# Output of a DFT surrogate for materials that may not exist (not first-principles results)

When a F substitutional on S (F(S)) in gallium sesquisulfide (space group P6_1) (in the growth that favours it most) is calculated with ML-r2SCAN with HSE06 band edges (remark: further charges may be stable), the formation energy with Fermi level in mid gap is 0.92 eV.
We ran ML-r2SCAN on a neutral N vacancy in Ti5InAsN3 (space group P-6m2) (N-rich) and found that its formation energy is 3.84 eV.